Surrogate-model predictions for possibly hypothetical materials.

We ran ML-r2SCAN+rVV10 on LiH(100) on an InN(11$\bar{2}$0) substrate (remark: this method failed a lab check) and found that its W$_{sep}$ is 1.13 J/m^2. We ran ML-r2SCAN+rVV10 on Ni$_3$C(10$\bar{1}$4) on a HfSi(110) substrate (remark: this method failed a lab check) and found that its W$_{sep}$ is 4.38 J/m^2. When MnIr(101) on a Co$_2$B(211) substrate is calculated with ML-r2SCAN+rVV10 (remark: this method failed a lab check), the W$_{sep}$ is 4.87 J/m^2. When WS$_2$(0001) on a BeTe(100) substrate is calculated with ML-r2SCAN+rVV10 (remark: this method failed a lab check), the W$_{sep}$ is 0.30 J/m^2. We ran ML-r2SCAN+rVV10 on V$_2$AlC(0001) on a BaSiO$_3$(001) substrate (remark: this method failed a lab check) and found that its W$_{sep}$ is 1.01 J/m^2. When Pna21 ZnGeN2(010) on I4/mmm Bi2O2Se(103) is calculated with ML-r2SCAN+rVV10 (remark: this method failed a lab check), the W$_{sep}$ is 1.27 J/m^2. We ran ML-r2SCAN+rVV10 on Fm-3m CoSi2(110) on P63/mmc Pt2B(0001) (remark: this method failed a lab check) and found that its W$_{sep}$ is 3.92 J/m^2. We ran ML-r2SCAN+rVV10 on R-3c AlF3(01-12) on P4/nmm BiOBr(001) (remark: this method failed a lab check) and found that its W$_{sep}$ is 0.19 J/m^2. When I-42d ZnGeAs2(100) on P42/mmc PtS(110) is calculated with ML-r2SCAN+rVV10 (remark: this method failed a lab check), the W$_{sep}$ is 1.39 J/m^2. When LiO(11$\bar{2}$0) on a trigonal SiO$_2$(10$\bar{1}$0) substrate is calculated with ML-r2SCAN+rVV10 (remark: this method failed a lab check), the W$_{sep}$ is 2.64 J/m^2. We ran ML-r2SCAN+rVV10 on I-42d CuGaTe2(110) on F-43m AgI(110) (remark: this method failed a lab check) and found that its W$_{sep}$ is 0.46 J/m^2. When Rb$_2$PaF$_7$(001) on a ZrH$_2$(101) substrate is calculated with ML-r2SCAN+rVV10 (remark: this method failed a lab check), the W$_{sep}$ is 0.97 J/m^2. When PbSe(110) on a TeO$_3$(01$\bar{1}$2) substrate is calculated with ML-r2SCAN+rVV10 (remark: this method failed a lab check), the W$_{sep}$ is 1.60 J/m^2. We ran ML-r2SCAN+rVV10 on Nb$_2$O$_5$(100) on a SiGe(110) substrate (remark: this method failed a lab check) and found that its W$_{sep}$ is 1.18 J/m^2. We ran ML-r2SCAN+rVV10 on HfSiO$_4$(101) on a Sr$_2$NI(0001) substrate (remark: this method failed a lab check) and found that its W$_{sep}$ is 0.32 J/m^2. We ran ML-r2SCAN+rVV10 on NiB(010) on a CuGaS$_2$(110) substrate (remark: this method failed a lab check) and found that its W$_{sep}$ is 1.07 J/m^2. When BaSnO$_3$(110) on an Y$_4$C$_5$(110) substrate is calculated with ML-r2SCAN+rVV10 (remark: this method failed a lab check), the W$_{sep}$ is 2.51 J/m^2. When Cu$_2$ZnGeSe$_4$(101) on a BeS(110) substrate is calculated with ML-r2SCAN+rVV10 (remark: this method failed a lab check), the W$_{sep}$ is 0.39 J/m^2. When Nb(110) on a perovskite CaSnO$_3$(010) substrate, coincidence cell 4 is calculated with ML-r2SCAN+rVV10 (remark: this method failed a lab check), the W$_{sep}$ is 3.59 J/m^2. We ran ML-r2SCAN+rVV10 on LaYO$_3$(001) on a PtSi(011) substrate (remark: this method failed a lab check) and found that its W$_{sep}$ is 1.97 J/m^2. When LiI(100) on a SrO(100) substrate is calculated with ML-r2SCAN+rVV10 (remark: this method failed a lab check), the W$_{sep}$ is 0.48 J/m^2. When LaPt$_2$(111) on a NiSi$_2$(111) substrate is calculated with ML-r2SCAN+rVV10 (remark: this method failed a lab check), the W$_{sep}$ is 2.90 J/m^2. When β-MoTe$_2$(001) on a PtIn$_2$(111) substrate is calculated with ML-r2SCAN+rVV10 (remark: this method failed a lab check), the W$_{sep}$ is 0.64 J/m^2. When MgPd(100) on a ZnTe(100) substrate is calculated with ML-r2SCAN+rVV10 (remark: this method failed a lab check), the W$_{sep}$ is 1.86 J/m^2. When Li$_2$O(111) on a ScAlO$_3$(100) substrate is calculated with ML-r2SCAN+rVV10 (remark: this method failed a lab check), the W$_{sep}$ is 0.99 J/m^2. When P6/mmm MgB2(10-10) on Fm-3m NdTe(100) is calculated with ML-r2SCAN+rVV10 (remark: this method failed a lab check), the W$_{sep}$ is 2.28 J/m^2. When IrF$_3$(10$\bar{1}$1) on a HgCdTe$_2$(001) [zincblende (100)] substrate is calculated with ML-r2SCAN+rVV10 (remark: this method failed a lab check), the W$_{sep}$ is 1.46 J/m^2. When Fm-3m Al(100) on P21/c PrCuS2(011) is calculated with ML-r2SCAN+rVV10 (remark: this method failed a lab check), the W$_{sep}$ is 0.88 J/m^2. When YNi$_2$(111) on a BaAl$_2$O$_4$(0001) substrate is calculated with ML-r2SCAN+rVV10 (remark: this method failed a lab check), the W$_{sep}$ is 2.66 J/m^2. We ran ML-r2SCAN+rVV10 on KNO$_3$(11$\bar{2}$0) on a CaBr$_2$(110) substrate (remark: this method failed a lab check) and found that its W$_{sep}$ is 0.37 J/m^2. We ran ML-r2SCAN+rVV10 on ZnTe(111)A on an InN(10$\bar{1}$0) substrate (remark: this method failed a lab check) and found that its W$_{sep}$ is 1.30 J/m^2. When Cu$_3$TaS$_4$(110) on an AlNbO$_4$(001) substrate is calculated with ML-r2SCAN+rVV10 (remark: this method failed a lab check), the W$_{sep}$ is 0.59 J/m^2.